Estimates for ideal, clean interfaces

P63/mmc Cd(0001) on Fm-3m BaF2(111)
functional: ML-estimated r²SCAN+rVV10
remark: this method failed a lab check: work of separation
W_sep: 0.35 J/m^2

Fm-3m Li2Te(110) on Fm-3m SrSe(100)
functional: ML-estimated r²SCAN+rVV10
W_sep: 0.59 J/m^2

Fm-3m Au(111) on top of I4/mcm CuAl2(101)
functional: ML-estimated r²SCAN+rVV10
W_sep: 2.7 J/m^2

Fm-3m Co2FeAl(111) on top of Im-3m Nb(100)
functional: ML-estimated r²SCAN+rVV10
W_sep: 5.05 J/m^2

I4_1/amd YSi2(001) on top of Fm-3m Ag(110)
functional: ML-estimated r²SCAN+rVV10
W_sep: 2.16 J/m^2

Im-3m Li(110) on top of C2/c LaNbO4(010)
functional: ML-estimated r²SCAN+rVV10
remark: this method failed a lab check: work of separation
W_sep: 1.06 J/m^2

Pnma Na2S5(001) on top of R-3m NaLuS2(10-14)
functional: ML-estimated r²SCAN+rVV10
W_sep: 0.38 J/m^2

I4_1/a CaZnF4(101) on top of Pnma TcP3(100)
functional: ML-estimated r²SCAN+rVV10
W_sep: 0.74 J/m^2

F-43m ZnSe(110) on top of R-3m KTbS2(10-14)
functional: ML-estimated r²SCAN+rVV10
W_sep: 0.48 J/m^2

CuZn(110) coating on bismite-type Bi2O3(010)
functional: ML-estimated r²SCAN+rVV10
remark: this method failed a lab check: a work of adhesion's change between two substrates
W_sep: 0.63 J/m^2

Cmc2_1 Bi2GeO5(100) on top of Fd-3m MgIn2S4(100)
functional: ML-estimated r²SCAN+rVV10
W_sep: 1.06 J/m^2

R-3m Bi4Se3(0001) on top of P6_3/mmc Li3P(10-10)
functional: ML-estimated r²SCAN+rVV10
remark: this method failed a lab check: work of separation
W_sep: 0.41 J/m^2

P6/mmm YB2(10-10) on top of Cm B4C(010)
functional: ML-estimated r²SCAN+rVV10
remark: this method failed a lab check: work of separation
W_sep: 4.82 J/m^2

P-4m2 CdZnTe2(001) [zincblende (100)] on Fm-3m SnF3(100)
functional: ML-estimated r²SCAN+rVV10
W_sep: 0.46 J/m^2

Be(0001) coating on paratellurite-type TeO2(101)
functional: ML-estimated r²SCAN+rVV10
remark: this method failed a lab check: a work of adhesion's change between two substrates
W_sep: 0.96 J/m^2

Fm-3m Co2MnGa(110) on R-3m KPrTe2(10-14)
functional: ML-estimated r²SCAN+rVV10
remark: this method failed a lab check: work of separation
W_sep: 1.2 J/m^2

Pm-3n W(110) on top of P2_13 PtAl(100)
functional: ML-estimated r²SCAN+rVV10
W_sep: 4.02 J/m^2

P6/mmm HfB2(0001) on top of Pnma GdAlO3(110)
functional: ML-estimated r²SCAN+rVV10
remark: this method failed a lab check: work of separation
W_sep: 2.72 J/m^2

Mg(0001) coating on anti-CdI2-type Ta2C(0001)
functional: ML-estimated r²SCAN+rVV10
remark: this method has passed no lab check, and failed one on pairs that react
W_sep: 3.09 J/m^2

Pm-3m BaZrO3(110) on top of Cc Cu2SiS3(010)
functional: ML-estimated r²SCAN+rVV10
W_sep: 1.41 J/m^2

I4/mmm Pt2Si(101) on top of R-3m NaHoS2(0001)
functional: ML-estimated r²SCAN+rVV10
remark: this method failed a lab check: work of separation
W_sep: 0.91 J/m^2

RuAl(110) coating on Co2Si-type Ni2Si(210)
functional: ML-estimated r²SCAN+rVV10
remark: this method has passed no lab check, and failed one on pairs that react
W_sep: 4.13 J/m^2

P2_1/c HfO2(10-1) on top of C2/m HgCdO2(11-1)
functional: ML-estimated r²SCAN+rVV10
W_sep: 1.41 J/m^2

P6422 TaSi2(10-10) on P6/mmm YSi2(10-10)
functional: ML-estimated r²SCAN+rVV10
W_sep: 2.77 J/m^2

Y(0001) coating on Ga2O3(100) (β-gallia type)
functional: ML-estimated r²SCAN+rVV10
remark: this method failed a lab check: a work of adhesion's change between two substrates
W_sep: 2.12 J/m^2

R-3m KLaTe2(0001) on top of Fm-3m Be2C(111)
functional: ML-estimated r²SCAN+rVV10
W_sep: 0.15 J/m^2

F-43m AlAs(110) on top of Pbca PdSe2(001)
functional: ML-estimated r²SCAN+rVV10
W_sep: 0.41 J/m^2

P63/mmc Ta2GaC(0001) on Fm-3m Li2S(110)
functional: ML-estimated r²SCAN+rVV10
remark: this method failed a lab check: work of separation
W_sep: 1.53 J/m^2

Cmmm BiTi8O7(010) on top of R-3m Bi3Se4(0001)
functional: ML-estimated r²SCAN+rVV10
W_sep: 0.72 J/m^2

I-4 ZnGa2Se4(100) on Fm-3m MgS(100)
functional: ML-estimated r²SCAN+rVV10
W_sep: 0.19 J/m^2

P6/mmm MgB2(10-11) on P42/mnm IrO2(101)
functional: ML-estimated r²SCAN+rVV10
W_sep: 3.71 J/m^2

R-3c LaCuO3(01-12) on top of F-43m ZnS(110)
functional: ML-estimated r²SCAN+rVV10
remark: this method failed a lab check: work of separation
W_sep: 1.25 J/m^2